F-43m BeTe(110) on Fm-3m CaO(100), fit 2 by ML-r²SCAN+rVV10 → shortest distance across 3.00 Å